Output of a DFT surrogate.

With ML-r2SCAN+rVV10, we obtain for the anti-PbCl2-type dicesium sulfide (210) surface a surface energy of 0.30 J/m2.

Calculations on a-Ge37As4Te46Se13 with ML-r2SCAN+rVV10 (remark: a learned potential made the glass) yield a Young's modulus of 23.3 GPa.

Calculations on TiNbC (Pnma) with ML-r2SCAN meta-GGA yield a shear modulus of 96 GPa.

Calculations on Ca2Pt3ZnGa4 (P-4m2, No. 115) with ML-r2SCAN meta-GGA yield a plasma frequency of 5.10 eV.

Calculations on FePdP (P4/nmm, No. 129) with ML-r2SCAN meta-GGA yield a bulk modulus of 156 GPa.

With ML-r2SCAN meta-GGA, we obtain for the (114) surface of TaBO4 (I41/a) a surface energy of 0.91 J/m2.

Calculations on a-(HfO2)0.553(ZrO2)0.202(SiO2)0.181(Al2O3)0.064 with ML-r2SCAN+rVV10 (remark: a learned potential made the glass) yield a formation energy of -3.52 eV/atom.

With ML-r2SCAN meta-GGA, we obtain for the SeCuAl2 (102) surface (P4/mmm, No. 123) a surface energy of 0.34 J/m2.